Machine-learning estimates, not calculations

estimated hybrid DFT (HSE06) run on hexagonal boron nitride, vanadium interstitial paired with oxygen substituting for nitrogen (remark: shallow levels aren't counted) finished: (+3/+2) triple donor level below the conduction band = 4.43 eV